# Predictions of a model fitted to DFT (not calculations)

KLiUBr6 in P-31c, #163 was studied in ML-r2SCAN+U, where its hole mass equals 21 m_e.
Within ML-r2SCAN+rVV10, C16H14Cl2O4Pb in C2/c, #15 is found to have a hole mass of 6 m_e.
NaTl3(SeO3)2 in P-3m1, #164 was studied in ML-DFT (r2SCAN), where its hole mass equals 1.7 m_e.
Rb2Cd2UO6 in C2/m, #12 was studied in ML-DFT (r2SCAN), where its hole mass equals 2.7 m_e.
Within ML-r2SCAN+rVV10, C14H9N3O3 in P21, #4 is found to have a hole mass of 7 m_e.
Ba3Dy3Cd2Cu3Se11 in Cmcm, #63 was studied in ML-DFT (r2SCAN), where its hole mass equals 0.9 m_e.
BaLa2S4 in Pnma, #62 was studied in ML-r2SCAN+rVV10, where its hole mass equals 1.6 m_e.
AgGe2SbPb2O10 in P21212, #18 was studied in ML-DFT (r2SCAN), where its hole mass equals 6 m_e.